Predictions of a model fitted to DFT for real and hypothetical materials

| formula | space group | functional | result |
|---|---|---|---|
| orthorhombic Hf₆SiGeS | Pma2 | ML-r²SCAN | bare plasma frequency ωpl 2.6 eV |
| Pr2Rh5As2 | P4/mmm | ML-r²SCAN | bare plasma frequency ωpl 3.3 eV |
| orthorhombic AgAu₂InSb₂ | Cmmm | ML-r²SCAN | bare plasma frequency ωpl 5.8 eV |
| tetragonal Ti₄CoNi | I422 | ML-r²SCAN | bare plasma frequency ωpl 2.5 eV |
| tetragonal LuNbGe | P4/nmm | ML-r²SCAN | bare plasma frequency ωpl 3.9 eV |
| SrNi4B | P6/mmm | ML-r²SCAN | bare plasma frequency ωpl 3.1 eV |
| tetragonal ZrIrC₂ | I4/mmm | ML-r²SCAN | bare plasma frequency ωpl 5.1 eV |
| Ca2Mg3AlGa2Pt3 | P4/mbm | ML-r²SCAN | bare plasma frequency ωpl 4.4 eV |
| orthorhombic Sc₂ZrIr | Cmcm | ML-r²SCAN | bare plasma frequency ωpl 2.7 eV |
| tetragonal Sc₅As₂Te₄ | P-4n2 | ML-r²SCAN | r2SCAN plasma frequency 2.4 eV |
| orthorhombic Ti₃TaNb₄ | Immm | ML-r²SCAN | bare plasma frequency ωpl 4.9 eV |
| Ca4Zn2Ge4Pd6Pt | P1 | ML-r²SCAN | bare plasma frequency ωpl 3.6 eV |
| CeHfNi2 | Amm2 | ML-r²SCAN | bare plasma frequency ωpl 3.4 eV |
| monoclinic Sc₆NiSn₅Ru₆ | C2/c | ML-r2SCAN, from the Fermi surface | average Drude plasma frequency 1.9 eV |
| orthorhombic SrMgGa₆ | Pmm2 | ML-r²SCAN | bare plasma frequency ωpl 5.0 eV |
| monoclinic LaZnAl | C2/m | ML-r²SCAN | bare plasma frequency ωpl 2.6 eV |
| Sr2MnNiGe4 | Amm2 | ML-r²SCAN | bare plasma frequency ωpl 2.8 eV |
| tetragonal Ti₄Al₃CuNi₄Hg | P4/nmm | ML-r²SCAN | bare plasma frequency ωpl 2.9 eV |
| V3Fe3Sn4 | P3m1 | ML-r²SCAN | bare plasma frequency ωpl 1.8 eV |
| hexagonal W₂NiZn₃ | P6₃/mmc | ML-r²SCAN | bare plasma frequency ωpl 3.5 eV |
| tetragonal Y₅Cu₂Bi | I4/mcm | ML-r²SCAN | bare plasma frequency ωpl 2.0 eV |
| triclinic Ca₂Th₂Mg₂Te₃S₃ | P1 | ML-r2SCAN+rVV10 | bare plasma frequency ωpl 1.6 eV |
| tetragonal Co₂RhPd | P4/mmm | ML-r²SCAN | bare plasma frequency ωpl 6.3 eV |
| rhombohedral Mg₃Hf₃Ni₁₅Si₇ | R3m | ML-r²SCAN | bare plasma frequency ωpl 2.2 eV |
| orthorhombic Mg₆Ni₂Pd | Immm | ML-r²SCAN | bare plasma frequency ωpl 4.3 eV |
| CaAu2In5 | R3c | ML-r²SCAN | bare plasma frequency ωpl 4.5 eV |
| rhombohedral Hf₃Si₅ | R-3c | ML-r²SCAN | bare plasma frequency ωpl 3.7 eV |
| trigonal Ba₄Te₃AsPt₃Se₂ | P-3m1 | ML-r²SCAN | bare plasma frequency ωpl 2.6 eV |
| orthorhombic Sr₃Pt₂Sn₇ | Cmmm | ML-r²SCAN | bare plasma frequency ωpl 4.1 eV |
| monoclinic La₈Ru₂N | C2/m | ML-r²SCAN | bare plasma frequency ωpl 2.1 eV |
| tetragonal SnHgTaO₆ | P4₂nm | ML-r2SCAN+U | bare plasma frequency ωpl 1.2 eV |
| tetragonal Mg₅PdAg₄ | P4/mmm | ML-r²SCAN | bare plasma frequency ωpl 7.8 eV |